Estimates, from a fitted model

Table. ML-estimated thermal conductivity [W/(m K)].
SnRb₂SrSe₄ 0.79
Zn3Si2B6Pb6O22 1.4
FeCa₄As₃O₁₀ 1.8
Rb₂GeTe₃ 0.70
Li₃SrBr₃Cl₂ 0.9
Cu₃SnS₃.₇₇Se₀.₂₃ 2.9
Bi₅Ge 7.4
KSn2Cl5 0.63